Estimated by a model fitted to DFT

When Be on Si's site next to N on C's site in 3C-SiC (F-43m) is calculated with ML-HSE06 (remark: shallow levels aren't counted), the (0/1-) CTL above the VBM is 0.6 eV.

When a carbon substitutional on oxygen paired with a manganese substitutional on hafnium (C_O–Mn_Hf) in m-HfO₂ is calculated with ML-predicted HSE06 (remark: shallow levels aren't counted), the (1+/1-) CTL below the CBM is 2.13 eV.

When migration of the palladium interstitial in rhombohedral LiTaO₃ (R3c) (2+ charge state) is calculated with ML-predicted HSE06, the migration barrier is 1.96 eV.

We ran ML-estimated HSE06 on an indium substitutional on beryllium paired with a nitrogen substitutional on oxygen (In_Be–N_O) in α-BeO and found that its E_b (n-type limit, E_F = E_c, energy cost of separating the pair) is -0.6 eV.

We ran ML-predicted HSE06 on an aluminum substitutional on silicon paired with a gallium substitutional on oxygen (Al_Si–Ga_O) in α-quartz SiO₂ (P3₂21) and found that its E_b (Al_Si¹⁺ + Ga_O³⁺ ⇌ (Al_Si-Ga_O)⁴⁺, energy cost of separating the pair) is 4.32 eV.

We ran surrogate HSE06 on C on Al's site next to Cu on Al's site in alpha-Al2O3 (R-3c) and found that its E_b (C_Al¹⁻ + Cu_Al²⁻ ⇌ (C_Al-Cu_Al)³⁻, energy cost of separating the pair) is 0.28 eV.

When a hafnium substitutional on zirconium paired with an indium substitutional on zirconium (Hf_Zr–In_Zr) in m-ZrO₂ is calculated with surrogate HSE06 (remark: shallow levels aren't counted), the (0/1-) CTL above the VBM is 0.57 eV.

When a chlorine substitutional on oxygen paired with a gallium substitutional on magnesium (Cl_O–Ga_Mg) in MgO is calculated with ML-HSE06, the E_b (n-type limit, E_F = E_c, energy cost of separating the pair) is 1.02 eV.

We ran ML-estimated HSE06 on a beryllium substitutional on silicon paired with the oxygen interstitial (Be_Si–Oᵢ) in beta-Si₃N₄ and found that its E_b (p-type limit, E_F = E_v, energy cost of separating the pair) is 1.83 eV.

We ran estimated HSE06 on Hf on In's site next to Sr on In's site in bixbyite In2O3 (Ia-3) (remark: shallow levels aren't counted) and found that its (1+/0) CTL above the VBM is 0.34 eV.

We ran estimated HSE06 on a gallium substitutional on tungsten paired with a titanium substitutional on tungsten (Ga_W–Ti_W) in 2H-WS₂ (P6₃/mmc) and found that its E_b (Ga_W¹⁻ + Ti_W⁰ ⇌ (Ga_W-Ti_W)¹⁻, energy cost of separating the pair) is 0.17 eV.

When a sulfur substitutional on oxygen paired with the carbon interstitial (S_O–Cᵢ) in Cu₂O (Pn-3m) is calculated with ML-predicted HSE06 (remark: shallow levels aren't counted), the (1+/0) CTL above the VBM is 0.74 eV.

When an antimony substitutional on yttrium paired with an yttrium vacancy (Sb_Y–V_Y) in cubic Y₂O₃ (Ia-3) is calculated with ML-estimated HSE06, the E_b (Sb_Y¹⁻ + V_Y³⁻ ⇌ (Sb_Y-V_Y)⁴⁻, energy cost of separating the pair) is -0.35 eV.

When migration of the La_Zn–V_Zn pair in ZnSe (1- charge state) is calculated with ML-estimated r²SCAN, the migration barrier is 1.83 eV.

We ran ML-predicted HSE06 on a gallium substitutional on zirconium paired with a tantalum substitutional on zirconium (Ga_Zr–Ta_Zr) in ordered Hf₀.₅Zr₀.₅O₂ (Pc) (an ordered alloy) and found that its E_b (neutral pair from neutral constituents, energy cost of separating the pair) is 4.15 eV.

We ran surrogate HSE06 on interstitial Fe next to interstitial Li in diamond cubic Si (Fd-3m) and found that its E_b (Feᵢ⁰ + Liᵢ¹⁺ ⇌ (Feᵢ-Liᵢ)¹⁺, energy cost of separating the pair) is 0.17 eV.

We ran surrogate HSE06 on a nitrogen substitutional on oxygen paired with a sodium substitutional on germanium (N_O–Na_Ge) in alpha-quartz GeO₂ (P3₁21) and found that its E_b (N_O⁰ + Na_Ge⁰ ⇌ (N_O-Na_Ge)⁰, energy cost of separating the pair) is 3.24 eV.

We ran estimated r²SCAN on migration of the lutetium interstitial in anatase TiO₂ (I4₁/amd) (3+ charge state) and found that its migration barrier is 1.47 eV.

We ran estimated HSE06 on Fe on Al's site next to a vacancy of Al in wurtzite AlN (P63mc) and found that its E_b (Fe_Al⁰ + V_Al¹⁺ ⇌ (Fe_Al-V_Al)¹⁺, energy cost of separating the pair) is 0.19 eV.

We ran ML-estimated HSE06 on interstitial gallium paired with interstitial oxygen (Gaᵢ–Oᵢ) in monoclinic Ga₂O₃ (remark: shallow levels aren't counted) and found that its (3+/1+) CTL above the VBM is 1.72 eV.

When interstitial C next to interstitial Li in zinc-blende GaAs (F-43m) is calculated with ML-estimated HSE06, the E_b (neutral pair from neutral constituents, energy cost of separating the pair) is 1.09 eV.

When a boron substitutional on silicon paired with a boron substitutional on zirconium (B_Si–B_Zr) in ZrSiO₄ (I4₁/amd) is calculated with estimated HSE06, the E_b (p-type limit, E_F = E_v, energy cost of separating the pair) is 1.16 eV.

When C migration by the vacancy mechanism in Sc2O3 (Ia-3) (bixbyite, on O's site, paired with a vacancy of O, charge 0) is calculated with surrogate r²SCAN, the migration barrier is 2.09 eV.

When a hafnium substitutional on indium paired with a phosphorus-on-indium antisite defect (Hf_In–P_In) in InP is calculated with surrogate HSE06 (remark: shallow levels aren't counted), the (3+/2+) CTL above the VBM is 0.61 eV.